{"formula": "Ag7Zn2Al3", "sg": "P2/m", "xc": "ML-r2SCAN", "electron-phonon resistivity at 300 K [micro-ohm cm]": 10}